zinc zirconate (No. 148); ML-HSE06; high-frequency dielectric constant 4.18
AgP$_2$S$_6$Sc (No. 163); ML-r²SCAN; r2SCAN high-frequency relative permittivity 6.06
InO$_6$TeY (No. 190); ML-r²SCAN; r2SCAN high-frequency relative permittivity 3.79
LaCrGeO5 (C2/c); ML-r²SCAN; r2SCAN high-frequency relative permittivity 4.42
MgAl2SiO6 (R-3m); ML-r²SCAN; high-frequency dielectric constant 2.99
HgLi$_3$MgPaTe$_6$ (No. 2); ML-HSE06; high-frequency dielectric constant 7.74
KSrLaV2O8 (R3m); ML-HSE06; high-frequency dielectric constant 3.42
In$_3$O$_{22}$SbV$_4$Zn$_4$ (No. 33); ML-r²SCAN; r2SCAN high-frequency relative permittivity 3.90
Tl2Ge2O7 (C2/m); ML-r²SCAN+U; high-frequency dielectric constant 4.39
Te3Se9S8O4 (Amm2); ML-r²SCAN; r2SCAN high-frequency relative permittivity 6.60
Ca$_8$MgPo$_2$Se$_{14}$Zn$_7$ (No. 12); ML-r²SCAN and r²SCAN+rVV10; high-frequency dielectric constant 6.47
DyO$_4$Sb (No. 88); ML-PBE0; high-frequency dielectric constant 3.77
Nd2NiSnO6 (P21/c); ML-HSE06; high-frequency dielectric constant 4.27
HgZn15Nb8N24 (P1); ML-r²SCANh; high-frequency dielectric constant 6.36
AgO$_2$Sc (No. 224); ML-HSE06; high-frequency dielectric constant 4.71
C$_3$KMnN$_3$ (No. 14); ML-r²SCAN; r2SCAN high-frequency relative permittivity 3.95